Estimated by a model fitted to DFT

{"compound": "c-In2O3", "system": "Te-on-O substitution immediately neighbouring the Hf-on-In substitution", "method": "ML-HSE06", "remark": "shallow levels aren't counted", "transition level above valence band (+7/+5) [eV]": 0.4}